Provenance: each value below was estimated by a machine-learned model emulating the named method, and none was calculated or measured. Some random noise has been added.

Based on ML-estimated r2SCAN, the work of adhesion (energy per area to part the interface into relaxed surfaces, leaving the impurity where the energy is lower) for Cu(001) on V-ended 211 MAX-type V2AlC(0001) with 3.0 atoms/nm² of Cr between them (remark: not checked against measurements) is estimated at about 3.8 J/m².
Question: For La on the Zn sublattice as a nearest neighbour of the Cl interstitial in wurtzite ZnO, what is the pair binding strength (energy by which the neutral pair lies below its separate neutral constituents) in ML-estimated HSE06? Answer: 3.0 eV.
What does ML-estimated r2SCAN give for the segregation energy (dopant energy at the best interface site minus that inside the semiconductor) of the N_i defect at the junction of Ag3Sb and Si(111) (remark: an idealized interface)? -1.6 eV.
System: C substituting for N directly beside a single Na atom replacing B in BN (F-43m) (remark: all defects neutral); functional: ML-estimated HSE06; defect-pair binding energy: 0.42 eV.
The relaxed adhesion energy (work per area to split the interface, minimized over which surface keeps the impurity) obtained with ML-estimated r2SCAN for the RuAl(110)/rock salt-type VC(001) interface with B at an areal density of 5.2 nm^-2 (remark: not checked against measurements) is 2.56 J/m².
Estimated bulk-to-interface transfer energy (dopant energy at the best interface site minus that in the semiconductor) for an extra O atom between lattice sites placed at the Ta2AlC (MAX phase)-on-Si(111) interface (remark: an idealized interface) (ML-estimated r2SCAN): -0.25 eV.
The entry for an interface holding 8.2 atoms of B per square nanometre between Sn(100) and W2C(111) (ζ-Fe2N structure) (remark: this method has passed no lab check, and failed one on pairs that react) records the ML-estimated r2SCAN+rVV10 relaxed adhesion energy (work per area to split the interface, minimized over which surface keeps the impurity) as 1.10 J/m2.
With exchange and correlation described by ML-estimated r2SCAN, the interface segregation energy (lowest-energy interface site minus semiconductor bulk site) for the Ti/Si(001) interface with Bi on the Si sublattice (remark: an idealized interface) is -1.17 eV.
System: La on the Al sublattice in the first coordination shell of substitutional As on the N site in AlN; functional: ML-estimated HSE06; binding energy (neutral pair relative to its separate neutral parts, positive if bound): -0.85 eV.
